{"formula": "cubic SrO(100)/rhombohedral Bi2Te3(0001)", "xc": "ML-r2SCAN+rVV10", "potential step due to the interface dipole [eV]": -0.61}
{"formula": "La3Co6Ni2Ge4Te", "sg": "P4mm, no. 99", "xc": "ML-r2SCAN", "reflectivity (650 nm) [%]": 47.8}